formula & functional & remark & W_sep [J m⁻²] \\
\hline
Ir(111) on NbB(111) (CrB structure) & ML-r²SCAN+rVV10 & this method failed a lab check & 5.2 \\
Ir (111) on a Ni2Si (210) (Co2Si structure) substrate & ML-r²SCAN+rVV10 & this method failed a lab check & 4.5 \\
Sc (0001) on a Si3N4 (10−10) (β-silicon nitride structure) substrate & ML-r²SCAN+rVV10 & this method failed a lab check & 4.0 \\
Pb(111) on NiSi(011) (MnP structure) & ML-r²SCAN+rVV10 & this method failed a lab check & 1.4 \\
Re(0001) on Mo-ended SrMoO3(001) (cubic perovskite structure) & ML-r²SCAN+rVV10 & this method failed a lab check & 2.9 \\
Sn(100) on IrO2(110) (rutile structure) & ML-r²SCAN+rVV10 & this method failed a lab check & 2.3 \\
AgMg (110) on a B2O3 (01−11) (trigonal boria structure) substrate & ML-r²SCAN+rVV10 & this method failed a lab check & 0.3 \\
Ta (110) on a Si-ended La2SiO5 (010) (X1 oxyorthosilicate structure) substrate & ML-r²SCAN+rVV10 & this method failed a lab check & 1.4 \\
Al3Sc (111) on a MgWO4 (010) (wolframite structure) substrate & ML-r²SCAN+rVV10 & this method failed a lab check & 0.8 \\
Ir (111) on an YB-ended YB2 (11−21) (aluminium diboride structure) substrate & ML-r²SCAN+rVV10 & this method failed a lab check & 4.1 \\
Pd (001) on a SiC (10−10) (4H structure) substrate & ML-r²SCAN+rVV10 & this method failed a lab check & 3.7 \\
Ru (0001) on a V-ended V3Si (001) (A15 structure) substrate & ML-r²SCAN+rVV10 & this method failed a lab check & 5.1 \\
Mg (0001) on a CaF2 (110) (fluorite structure) substrate & ML-r²SCAN+rVV10 & this method failed a lab check & 0.4 \\
Sc (0001) on a CoSi (001) (FeSi structure) substrate & ML-r²SCAN+rVV10 & this method failed a lab check & 4.0 \\
Au (001) on a GeO2 (101) (rutile structure) substrate & ML-r²SCAN+rVV10 & this method failed a lab check & 0.9 \\
Ni(001) on CaWO4(112) (scheelite structure) & ML-r²SCAN+rVV10 & this method failed a lab check & 1.0 \\